Approximate values: calculated results with some random noise added.

What does approximate HSE06 give for the complex binding energy for E_F at the CBM (energy released on pairing) of the fluorine-fluorine pair (F_O–F_O) in anatase titanium dioxide? about -0.14 eV.
With exchange and correlation described by approximate HSE06, the complex binding energy for Fermi level at the host's own trapped hole's level (energy released on pairing) for the chlorine-tantalum pair (Cl_O–Ta_Zr) in m-zirconia (remark: the host may rearrange around Cl_O(+3)) is -0.72 eV.
The complex binding energy for (Ca_Hf–Y_Hf)[1−] formed from Ca_Hf[0] + Y_Hf[1−] (energy released on pairing) that approximate HSE06 assigns to the calcium-yttrium pair (Ca_Hf–Y_Hf) in m-hafnium oxide (remark: the host may rearrange around Ca_Hf–Y_Hf(-1); the host may rearrange around Ca_Hf(0)) is 0.38 eV.
This section concerns the aluminum-scandium pair (Al_Ga–Sc_Ga) in GaN (gallium nitride), whose complex binding energy for E_F at midgap (energy released on pairing) in approximate HSE06 is about -0.12 eV.
For the gallium-lanthanum pair (Ga_Hf–La_Zr) in ordered Hf0.5Zr0.5O2 (Pc, ordered alloy) (remark: some electrons of Ga_Hf–La_Zr(-4) may be the host's own; the host may rearrange around Ga_Hf–La_Zr(-4); some electrons of Ga_Hf(-3) may be the host's own; the host may rearrange around Ga_Hf(-3)), the complex binding energy for (Ga_Hf–La_Zr)[4−] formed from Ga_Hf[3−] + La_Zr[1−] (energy released on pairing) expected from approximate PBE0 is -0.33 eV.
The complex binding energy for (Ca_Ga–V_Ga)[0] formed from Ca_Ga[1−] + V_Ga[1+] (energy released on pairing) obtained with approximate PBE0 for the calcium-vacancy pair (Ca_Ga–V_Ga) in β-gallium oxide (remark: Ca_Ga–v_Ga(0) can rearrange into a lower defect; Ca_Ga–v_Ga can rearrange into a lower defect; v_Ga(+1) can rearrange into a lower defect; the host may rearrange around v_Ga(+1); v_Ga can rearrange into a lower defect) is about 1.57 eV.
The complex binding energy for (B_Be–Li_Be)[6−] formed from B_Be[4−] + Li_Be[1−] + e⁻ (energy released on pairing) that approximate HSE06 assigns to the boron-lithium pair (B_Be–Li_Be) in bromellite (beryllium oxide) (remark: B_Be–Li_Be(-6) can rearrange into a lower defect; some electrons of B_Be–Li_Be(-6) may be the host's own; B_Be–Li_Be(-6) may not be converged; B_Be(-4) can rearrange into a lower defect; B_Be(-4) may not be converged) is -1.94 eV.
For the complex binding energy for (Si_Sc–Zr_Sc)[0] formed from Si_Sc[1−] + Zr_Sc[1+] (energy released on pairing) for Si on Sc's site next to Zr on Sc's site in cubic Sc2O3 (Ia-3), the approximate PBE0 value is about 0.46 eV.
With exchange and correlation described by approximate PBE0, the complex binding energy for (Mg_Al–N_O)[1+] formed from Mg_Al[1−] + N_O[2+] (energy released on pairing) for Mg on Al's site next to N on O's site in alpha-Al2O3 (R-3c) is 1.00 eV.
Approximate r2SCAN predicts the complex binding energy for (V_Te–V_Zn)[0] formed from V_Te[2+] + V_Zn[2−] (energy released on pairing) for the vacancy-vacancy pair (V_Te–V_Zn) in ZnTe (zinc telluride) (remark: v_Te can rearrange into a lower defect) to be about 1.70 eV.
[approximate HSE06] The complex binding energy for (Nb_Hf–Si_Hf)[3−] formed from Nb_Hf[1−] + Si_Hf[2−] (energy released on pairing) for Nb on Hf's site next to Si on Hf's site in monoclinic HfO2 (P21/c) (remark: some electrons of Si_Hf(-2) may be the host's own) is -0.02 eV.
